These calculated values have been blurred a little, so none is exact

[approximate HSE06 hybrid DFT] monoclinic HfO2, complex formed by a Hf-site vacancy and H at an interstitial site (remark: the host may rearrange around v_Hf(-2)): complex binding energy (V_Hf^2- + H_i^1+ → (V_Hf-H_i)^1-, energy released on pairing) = 2.23 eV
[approximate HSE06 hybrid DFT] α-Al2O3, complex formed by La on the Al site and Ti on the Al site: complex binding energy (neutral defects, energy released on pairing) = 0.21 eV